Throughout this document, values are a machine-learned model's estimates of what the named functional would produce, not calculations or measurements. Some random noise has been added.

The entry for the interface between Ti(0001) and HfC(001) (rock salt structure) containing S at 9.3 atoms per nm² (remark: this method has passed no lab check, and failed one on pairs that react) records the ML-r2SCAN+rVV10 work of separation as 0.8 J/m².
Next is TiN(001) on CoSi(001) (FeSi structure) with H at an areal density of 11.8 nm^-2 where the two meet (remark: not checked against measurements), where ML-r2SCAN puts the work of adhesion (energy per area to part the interface into relaxed surfaces, leaving the impurity where the energy is lower) at about 0.5 J/m2.
Here the work of separation (relaxed, with the impurity staying on whichever surface gives the lower energy) for the In(101)/zircon-type HfSiO4(101) boundary decorated with an amount of Cl equivalent to 1 ML (remark: this method failed a lab check: a work of adhesion's change between two substrates) is given by ML-r2SCAN+rVV10 as 0.8 J/m².
When Mo(110)/SiO2(100) (rutile structure) with 1.5 atoms of H per square nanometre between film and substrate (remark: not checked against measurements) is treated with ML-r2SCAN, the separation energy per unit area (after relaxation, impurity kept on the side that minimizes the energy) is about 0.4 J/m2.
The ML-r2SCAN+rVV10 functional places the work of separation after relaxation for Ta(110) in contact with MoSi2(001) (molybdenum disilicide structure) across an interface containing S at a dose of 1.1e15 cm^-2 (remark: this method has passed no lab check, and failed one on pairs that react) at about 1.35 J/m2.
Applied to an overlayer of Mo(110) on rhombohedral perovskite-type LaAlO3(10-14) with 9.9 atoms/nm² of O at the buried interface (remark: not checked against measurements), ML-r2SCAN gives the relaxed separation energy per unit area as 1.4 J/m2.
The relaxed separation work (lower of the values for leaving the impurity on the film or on the substrate) for the Pt(001)/fluorite-type SrF2(111) interface after the addition of B impurities at 1.3e15 cm⁻² (remark: this method failed a lab check: a work of adhesion's change between two substrates), according to ML-r2SCAN+rVV10, is 0.78 J/m².
